1. MnTe₂ in bilayer form: ML-r2SCAN+rVV10 (remark: this method failed a lab check) interfacial work of separation 0.384 J m⁻²
2. LaBaP₂Se₆ in bilayer form: ML-r2SCAN+rVV10 (remark: this method failed a lab check) interfacial work of separation 0.268 J m⁻²
3. bilayer MoBr3: ML-r2SCAN+rVV10 (remark: this method failed a lab check) interfacial work of separation 0.212 J m⁻²
4. VOF₃ in bilayer form: ML-r2SCAN+rVV10 (remark: this method failed a lab check) interfacial work of separation 0.230 J m⁻²
5. HfS₂ in bilayer form: ML-r2SCAN+rVV10 (remark: this method failed a lab check) interfacial work of separation 0.273 J m⁻²
6. MnI₂ in bilayer form: ML-r2SCAN+rVV10 (remark: this method failed a lab check) interfacial work of separation 0.198 J m⁻²
7. bilayer Ni3WSe8: ML-r2SCAN+rVV10 (remark: this method failed a lab check) interfacial work of separation 0.357 J m⁻²
8. bilayer ThNI: ML-r2SCAN+rVV10 (remark: this method failed a lab check) interfacial work of separation 0.277 J m⁻²
9. BaAs₂F₁₂ in bilayer form: ML-r2SCAN+rVV10 (remark: this method failed a lab check) interfacial work of separation 0.232 J m⁻²
10. Nb₄Ni₂PdSe₁₂ in bilayer form: ML-r2SCAN+rVV10 (remark: this method failed a lab check) interfacial work of separation 0.347 J m⁻²
11. Co(OH)₂ in bilayer form: ML-r2SCAN+rVV10 (remark: this method failed a lab check) interfacial work of separation 0.621 J m⁻²
12. Pd₅AlI₂ in bilayer form: ML-r2SCAN+rVV10 (remark: this method failed a lab check) interfacial work of separation 0.385 J m⁻²
13. CrOCl in bilayer form: ML-r2SCAN+rVV10 (remark: this method failed a lab check) interfacial work of separation 0.238 J m⁻²
14. bilayer VCl3: ML-r2SCAN+rVV10 (remark: this method failed a lab check) interfacial work of separation 0.199 J m⁻²
15. As₂S₂O in bilayer form: ML-r2SCAN+rVV10 (remark: this method failed a lab check) interfacial work of separation 0.289 J m⁻²
16. Ca(OH)₂ in bilayer form: ML-r2SCAN+rVV10 (remark: this method failed a lab check) interfacial work of separation 0.461 J m⁻²
17. ZrNI in bilayer form: ML-r2SCAN+rVV10 (remark: this method failed a lab check) interfacial work of separation 0.261 J m⁻²
18. bilayer ThTe2S: ML-r2SCAN+rVV10 (remark: this method failed a lab check) interfacial work of separation 0.328 J m⁻²
19. bilayer TaClTe2: ML-r2SCAN+rVV10 (remark: this method failed a lab check) interfacial work of separation 0.293 J m⁻²
20. HfTiTe₄ in bilayer form: ML-r2SCAN+rVV10 (remark: this method failed a lab check) interfacial work of separation 0.338 J m⁻²
21. FeSe₂ in bilayer form: ML-r2SCAN+rVV10 (remark: this method failed a lab check) interfacial work of separation 0.422 J m⁻²
22. bilayer Bi3Se4: ML-r2SCAN+rVV10 (remark: this method failed a lab check) interfacial work of separation 0.315 J m⁻²
23. BiSeBr in bilayer form: ML-r2SCAN+rVV10 (remark: this method failed a lab check) interfacial work of separation 0.233 J m⁻²